crystal  space group  system  method  E_form [eV]
SnNbS2  P63/mmc  neutral Sn vacancy, Sn-rich  ML-DFT (r2SCAN)  0.6
Sb₂Te₂O₁₁  P2₁/c, #14  point defect V_O⁰, at the O-rich extreme  ML-DFT (r2SCAN)  2.2
Y₂CoCr₃Si₄  P4₂/nnm, #134  point defect V_Y⁰, at the Y-rich extreme  ML-DFT (r2SCAN)  4.4
Y₆Pt₅  Immm, #71  point defect V_Y⁰, at the Y-rich extreme  ML-DFT (r2SCAN)  2.2
Ag₂HoAlSi₄O₁₂  C2, #5  point defect V_O⁰, at the O-rich extreme  ML-hybrid DFT (HSE06)  4.9
TaNiOsIr  Pmmm, #47  point defect V_Ir⁰, at the Ir-rich extreme  ML-DFT (r2SCAN)  3.3
LaNiSi₂  Cmcm, #63  point defect V_La⁰, at the La-rich extreme  ML-DFT (r2SCAN)  5.0
Pb3HfTi2O9  Pmm2  neutral O vacancy, O-rich  ML-r²SCAN+U  5.3
ordered Hf₀.₁₂₅Ti₀.₈₇₅N  Fm-3m, #225  point defect V_Hf⁰, at the Hf-rich extreme  ML-DFT (r2SCAN)  2.6
Be2CrSbO6  C2/m  neutral Be vacancy, Be-rich  ML-r²SCAN+U  7.4
Mg₄Fe₂Ni₂₇Ir₃  P4mm, #99  point defect V_Ni⁰, at the Ni-rich extreme  ML-DFT (r2SCAN)  1.0
La₄Ti₂SnO₁₂  R-3, #148  point defect V_O⁰, at the O-rich extreme  ML-DFT (r2SCAN)  4.7
Rb₂ZnAs₂S₇  P-1, #2  point defect V_Rb⁰, at the Rb-rich extreme  ML-DFT (r2SCAN)  4.3
BaPd₃Ni₂  P6/mmm, #191  point defect V_Ba⁰, at the Ba-rich extreme  ML-DFT-PBEsol  4.0
GaDyO3  P3121  neutral O vacancy, O-rich  ML-hybrid DFT (HSE06)  4.8
Zn₃Os₂O₇  Cmc2₁, #36  point defect V_Os⁰, at the Os-rich extreme  ML-r²SCAN+U  1.5
Pd₃RhTe₂  Ibam, #72  point defect V_Pd⁰, at the Pd-rich extreme  ML-DFT (r2SCAN)  0.3
Cs₂CdTe₂  Ibam, #72  point defect V_Cd⁰, at the Cd-rich extreme  ML-r²SCAN+rVV10  2.6
SnC  P63mc  neutral C vacancy, C-rich  ML-DFT (r2SCAN)  1.4
Fe₂Sn₅  P6₃/mmc, #194  point defect V_Fe⁰, at the Fe-rich extreme  ML-DFT (r2SCAN)  0.1
Zr₅PdIn₄  P4/mmm, #123  point defect V_Zr⁰, at the Zr-rich extreme  ML-DFT (r2SCAN)  1.5
AlAs  F-43m, #216  point defect V_As⁰, at the As-rich extreme  ML-DFT (r2SCAN)  4.7
CaPtSn₂  C2/m, #12  point defect V_Pt⁰, at the Pt-rich extreme  ML-DFT (r2SCAN)  2.2
RbNaCuAs  Pmmn  neutral Cu vacancy, Cu-rich  ML-DFT (r2SCAN)  0.8
CsErGe2Se5  P-42m  neutral Se vacancy, Se-rich  ML-r²SCAN+rVV10  1.5
ZnLaNiFeO₆  Pc, #7  point defect V_O⁰, at the O-rich extreme  ML-DFT (r2SCAN)  1.9
NaLi₂LuMg₂O₅  P-1, #2  point defect V_O⁰, at the O-rich extreme  ML-DFT (r2SCAN)  7.0
PVSe  Pmm2, #25  point defect Vac_Se⁰, at the Se-rich extreme  ML-r²SCAN+rVV10  2.0
Ti₂CdO  I4₁/amd, #141  point defect V_O⁰, at the O-rich extreme  ML-DFT (r2SCAN)  5.9
Y₆Rh₁₇  P-6m2, #187  point defect V_Rh⁰, at the Rh-rich extreme  ML-DFT (r2SCAN)  0.7
LiHf₂N₃  Cmcm, #63  point defect V_N⁰, at the N-rich extreme  ML-DFT (r2SCAN)  3.1
ZnSiN₂  P-31m, #162  point defect V_N⁰, at the N-rich extreme  ML-DFT (r2SCAN)  3.6